Properties predicted by machine learning for known or invented materials (not first-principles results).

Task: estimate the ML-DD-r²SCANH with spin-orbit coupling result for double perovskite tricalcium tungstate.
Answer: excess of the least direct gap over the band gap by DD-r2SCANH 0.152 eV

Task: estimate the ML-DD-r²SCANH with spin-orbit coupling result for tin(IV) sulfate (Sn(SO4)2) (No. 14).
Answer: excess of the least direct gap over the band gap by DD-r2SCANH 0.017 eV

Q: What does ML-DD-r²SCANH with spin-orbit coupling give for lanthanum sulfide bromide (LaSBr) (No. 5)?
A: The excess of the least direct gap over the band gap by DD-r2SCANH is 0.091 eV.

Task: estimate the ML-DD-r²SCANH with spin-orbit coupling result for Ag2BeSnTe4 (I-4).
Answer: excess of the least direct gap over the band gap by DD-r2SCANH 0.031 eV

Q: What does ML-DD-r²SCANH with spin-orbit coupling give for BaSiGe2N2O4 (P21)?
A: The excess of the least direct gap over the band gap by DD-r2SCANH is 0.078 eV.

Q: What does ML-DD-r²SCANH with spin-orbit coupling give for Y2Mn4ThO4Se5 (C2/m)?
A: The excess of the least direct gap over the band gap by DD-r2SCANH is 0.044 eV.

Q: What does ML-DD-r²SCANH with spin-orbit coupling give for ordered Na0.5Li0.5CrNbO6 (No. 1)?
A: The excess of the least direct gap over the band gap by DD-r2SCANH is 0.026 eV.

Q: What does ML-DD-r²SCANH with spin-orbit coupling give for CsCu2NbSe4 (Ama2)?
A: The excess of the least direct gap over the band gap by DD-r2SCANH is 0.088 eV.

Task: estimate the ML-DD-r²SCANH with spin-orbit coupling result for LiV2AgHg2O8 (No. 62).
Answer: excess of the least direct gap over the band gap by DD-r2SCANH 0.026 eV

Q: What does ML-DD-r²SCANH with spin-orbit coupling give for Ca3SbO4(BO3) (No. 33)?
A: The excess of the least direct gap over the band gap by DD-r2SCANH is 0.081 eV.

Task: estimate the ML-DD-r²SCANH with spin-orbit coupling result for Sr9Ag2Ni4O14 (No. 12).
Answer: excess of the least direct gap over the band gap by DD-r2SCANH 0.075 eV

Q: What does ML-DD-r²SCANH with spin-orbit coupling give for ZnMgInPN4 (No. 7)?
A: The excess of the least direct gap over the band gap by DD-r2SCANH is 0.211 eV.